Estimates, from a fitted model

# ML-estimated Young's modulus [gigapascals]
Ba0.42Ni4Sn1.5Sb10.5 = 110
Ti0.7Nb0.3Si = 282
Fe0.17Co0.83B = 371
Cu0.7V0.3C0.88 = 162
Si0.096Ge0.882N0.0022Sn0.0198 = 113
Eu2AlNi9 = 153
Au2CdNb4Ce = 134
Ga3Sb2As = 91